Task: estimate the ML-DFT (r2SCAN) result for the NbN/CdZnTe2(110) interface.
Answer: interface energy 0.58 J m⁻²

Task: estimate the ML-DFT (r2SCAN) result for a neutral O vacancy (VO) in tetragonal Ba2RhO4 (I41/acd) (oxygen chemical potential at its upper limit).
Answer: defect formation energy 2.42 eV

Task: estimate the ML-r2SCAN+rVV10 result for Ta(110) bonded to Ti-ended tetragonal perovskite-type PbTiO3(100) (remark: this method failed a lab check).
Answer: ideal work of separation 2.63 J m⁻²

Q: What does ML-DFT (r2SCAN) give for Si at infinite dilution in fcc Pd?
A: The solution energy relative to the elemental solute is -1.83 eV.

Task: estimate the ML-DFT (r2SCAN) result for Tl-doped Pt at 700 K.
Answer: segregation free energy at grain boundaries (ΔF_seg) -0.43 eV

Q: What does ML-r2SCAN+rVV10 give for monolayer PtTe2 on RhTe2?
A: The Wad (unrelaxed) is 0.53 J m⁻².

Task: estimate the ML-DFT (r2SCAN) result for NdTiNbO6 (Pna21) (temperature: 300).
Answer: Tr(κL)/3 of the isotopically pure material at 300 K (BTE, r2SCAN functional) 4.1 W m-1 K-1

Task: estimate the ML-DFT (r2SCAN) result for tetragonal Ga2GeS (P-4m2).
Answer: formation energy per atom -0.36 eV per atom

Task: estimate the ML-HSE06 + spin-orbit coupling result for AlAsSb (Sb content 37.5%)/In0.125Al0.0625Ga0.8125As, strained to In0.125Ga0.875As (001) (remark: this method failed a lab check).
Answer: conduction-band edge of In0.125Al0.0625Ga0.8125As above that of AlAs0.625Sb0.375 -0.27 eV

Task: estimate the ML-DFT (r2SCAN) result for rhombohedral Mn4NiGe2 (R-3m).
Answer: estimated band gap 0.00 eV

Q: What does ML-hybrid DFT (HSE06) give for rhombohedral CeZnAsN (R-3m)?
A: The estimated band gap is 0.93 eV.

Q: What does ML-DFT (PBEsol) give for the (110) cubic BeIn2Pd2C2 surface (F-43m)?
A: The WF is 4.36 eV.